According to ML-r2SCAN, the (001) face of Gd2HfN3 (C2/m, #12) has a work function of 2.9 eV.